Machine-learning estimates, not calculations

Fm$\bar{3}$m TiN(100) with a P6$_3$/mmc TiSe(10$\bar{1}$0) overlayer | estimated r2SCAN+rVV10 | work of separation 0.7 J/m²
P6$_3$/mmc Cd(0001) with an I4/mcm Mo$_2$B(211) overlayer | estimated r2SCAN+rVV10 | work of separation 2.14 J/m²
I-4 Ni3P(100) on P6/mmm HfB2(10-11) | estimated r2SCAN+rVV10 | work of separation 4.08 J/m²
R-3m PdCoO2(0001) on Pm-3m CuAu3(111) | estimated r2SCAN+rVV10 | work of separation 3.84 J/m²
P4$_2$/nmc HfO$_2$(101) with a P6/mmm LaCu$_2$(0001) overlayer | estimated r2SCAN+rVV10 (remark: this method failed a lab check: work of separation) | work of separation 1.36 J/m²
P6$_3$/mmc MoS$_2$(0001) with a P6$_3$/mmc BaAgSb(0001) overlayer | estimated r2SCAN+rVV10 | work of separation 0.59 J/m²
P6$_3$mc BeO(11$\bar{2}$0) with a P6/mmm AlB$_2$(10$\bar{1}$1) overlayer | estimated r2SCAN+rVV10 (remark: this method failed a lab check: work of separation) | work of separation 0.55 J/m²
Fd-3m ZrMo2(100) on Fm-3m PtIn2(111) | estimated r2SCAN+rVV10 | work of separation 3.11 J/m²
Fm$\bar{3}$m Al(110) with an Im$\bar{3}$m W(100) overlayer | estimated r2SCAN+rVV10 | work of separation 4.95 J/m²
Pm-3m SrMg(110) on P63/mcm Hf5Al3N(10-10) | estimated r2SCAN+rVV10 | work of separation 2.01 J/m²
Fm-3m VN(100) on Pnma LaYO3(100) | estimated r2SCAN+rVV10 (remark: this method failed a lab check: work of separation) | work of separation 1.35 J/m²
Im$\bar{3}$m Nb(100) with a P6$_3$/m Nb$_3$S$_4$(11$\bar{2}$0) overlayer | estimated r2SCAN+rVV10 | work of separation 2.49 J/m²
Pnma SrSnO$_3$(010) with a P$\bar{6}$m2 ZrTe(11$\bar{2}$0) overlayer | estimated r2SCAN+rVV10 (remark: this method failed a lab check: work of separation) | work of separation 2.35 J/m²
Fm-3m LaMg3(111) on P42/mnm CoGa3(111) | estimated r2SCAN+rVV10 | work of separation 2.64 J/m²
F$\bar{4}$3m InSb(100) with a P$\bar{6}$m2 TaN(10$\bar{1}$0) overlayer | estimated r2SCAN+rVV10 (remark: this method failed a lab check: work of separation) | work of separation 0.64 J/m²
Pm-3m TiTc(111) on P63/mmc Mg(0001) | estimated r2SCAN+rVV10 | work of separation 2.68 J/m²
P$\bar{4}$m2 InGaP$_2$(001) [zincblende (100)] with a C2/m BiSe$_2$(100) overlayer | estimated r2SCAN+rVV10 | work of separation 0.86 J/m²
F-43m ScNiBi(110) on Fm-3m CaF2(110) | estimated r2SCAN+rVV10 | work of separation 0.81 J/m²
Pm$\bar{3}$m RbAu(110) with a P6$_3$mc MoN(11$\bar{2}$0) overlayer | estimated r2SCAN+rVV10 (remark: this method failed a lab check: work of separation) | work of separation 1.3 J/m²
Imm2 SrSi$_6$N$_8$(010) with a F$\bar{4}$3m AgI(111)B overlayer | estimated r2SCAN+rVV10 | work of separation 0.43 J/m²
Fm$\bar{3}$m VN(100) with a Pnma PdSi(111) overlayer | estimated r2SCAN+rVV10 | work of separation 1.42 J/m²
I4/mmm In(110) on I-42m NiSi3P4(100) | estimated r2SCAN+rVV10 (remark: this method failed a lab check: work of separation) | work of separation 1.24 J/m²
I4/mcm CoSn$_2$(100) with a P6$_3$/mmc PtSb(10$\bar{1}$0) overlayer | estimated r2SCAN+rVV10 | work of separation 1.21 J/m²
P6$_3$/mmc Zr$_2$InN(0001) with a Pnma PtGe(001) overlayer | estimated r2SCAN+rVV10 | work of separation 3.78 J/m²
Ba(110) on Sn-ended SrSnO3(010) (orthorhombic perovskite structure) | estimated r2SCAN+rVV10 (remark: this method failed a lab check: a work of adhesion's change between two substrates) | work of separation 2.82 J/m²
R-3m RbNdO2(0001) on P42/mnm SnO2(100) | estimated r2SCAN+rVV10 | work of separation 0.69 J/m²
P6$_3$mc ZnO(11$\bar{2}$0) with a Pnma IrGe(001) overlayer | estimated r2SCAN+rVV10 (remark: this method failed a lab check: work of separation) | work of separation 1.67 J/m²
P$\bar{3}$m1 ThCu$_2$P$_2$(0001) with a P6$_4$22 TaSi$_2$(10$\bar{1}$1) overlayer | estimated r2SCAN+rVV10 (remark: this method failed a lab check: work of separation) | work of separation 1.78 J/m²
Fm$\bar{3}$m Ir(111) with a P4$_1$32 Mo$_3$Al$_2$C(100) overlayer | estimated r2SCAN+rVV10 | work of separation 4.77 J/m²
I4$_1$/amd Mo$_2$N(001) with a Fd$\bar{3}$m Ti$_2$C(100) overlayer | estimated r2SCAN+rVV10 | work of separation 5.16 J/m²
I4/mmm La$_2$BiO$_2$(101) with a P6$_3$/mcm Ti$_5$Si$_3$(10$\bar{1}$0) overlayer | estimated r2SCAN+rVV10 | work of separation 2.3 J/m²
P$\bar{4}$3m Cu$_3$NbSe$_4$(110) with a P2$_1$3 RuSi(110) overlayer | estimated r2SCAN+rVV10 | work of separation 1.35 J/m²